Estimated by a model fitted to DFT

Formula & System & Functional & Remark & Result \\
\hline
3C-SiC & scandium-tin pair (Sc$_{C}$–Sn$_{C}$) & ML-HSE06 hybrid DFT & shallow levels aren't counted & (-/0) level relative to the valence band maximum 1.93 eV \\
tetragonal GeO$_{2}$ & arsenic-barium pair (As$_{Ge}$–Ba$_{Ge}$) & ML-predicted HSE06 hybrid DFT & - & pairing energy (isolated defects minus complex) for As$_{Ge}$[+] + Ba$_{Ge}$[+] ⇌ (As$_{Ge}$-Ba$_{Ge}$)[2+] 0.32 eV \\